Machine-learning estimates, not calculations

- HfZrO4 in Pc, C_Hf substitutional defect with the Ti_Zr substitutional defect as its nearest neighbour, an ordered alloy: ML-HSE06 (remark: shallow levels aren't counted) -2/-3 level, VBM-referenced 4.39 eV